According to ML-DFT-r2SCAN, Ti4CrAl3 in P4/mmm has an elastic constant C13 of 106 GPa.

At the ML-r²SCAN+rVV10 with HSE06 band edges level, Mg on Al's site in InGaAlSb3 in Imm2 (remark: further charges may be stable) shows a (0/-) thermodynamic transition level below the conduction band edge of 0.92 eV.

According to ML-r²SCAN+rVV10, tetragonal Rb2HgO2(101) grown on β-BaCu4S3(011) has a minimum interfacial distance of 1.93 angstrom.

According to ML-PBE0, NaSrBi7O16 in P1 has a net spin moment of 0.000 Bohr magnetons per atom.